Estimates, from a fitted model

For each compound: ML-estimated energy gap [eV]; ML-estimated bulk modulus [GPa]; ML-estimated Debye characteristic temperature [K]
KCl0.7Br0.3 (Fm-3m) is 7.67, 17.6, 209
Ca0.2Al2Zn0.8S4 (#70) is 3.69, 71, 406
Cs2CdSi3Se8 is 2.83, 18.4, 159
Ga6SbSe8 is 2.12, 38.6, 226
La0.2Gd0.8FeO3 is 2.17, 181, 473
Na2La0.06B0.94HO3 is 5.38, 47.8, 436
PrSbO4 is 3.75, 140, 421
FeN2In2I2 is 1.78, 42.2, 194
LaLuSe3 is 1.53, 66, 223
Ag1.84Li0.16Te is 0.52, 49.9, 145
Fe2SrAsN is 0.31, 90, 326
Cd0.83Zn0.17S is 2.58, 62, 230
SmCsSiSe4 is 2.66, 21.7, 166
Sc1.6Ho0.4CdSe4 is 1.57, 68, 221
CuAl0.1Ga0.9Te2 is 1.35, 52, 227
TlCoO3 is 1.04, 174, 332
Al4Sr6B14O33 is 5.62, 80, 510
Pd0.33Cd0.67S (P63mc) is 1.49, 68, 221
Cl3Nb0.4OTa0.6 is 3.17, 17.2, 181
InP2Rb3 is 1.25, 20.1, 170
CdGeN2 is 2.24, 164, 460
NaLi2SmSe2S is 2.72, 39.4, 282
Sn0.18Pb0.82Se is 0.05, 52, 176
ZnSe0.98Te0.02 is 2.60, 63, 276
Ho4Ge3S6O6 is 3.26, 86, 314
Bi13Se17Br3 (#173) is 0.69, 34.4, 158
GaTa0.96Ru0.04O4 is 4.10, 226, 511
Ba2Sc0.85TaCr0.15O6 is 3.26, 164, 480
SrHo2Si3O10 is 6.90, 122, 466
Al1.02In1.96Ga1.02As0.05P3.95 (F-43m) is 2.20, 78, 367
Na0.01Li0.99Te is 1.16, 22.7, 192
CdNa2Si2Se6 is 2.69, 25.3, 187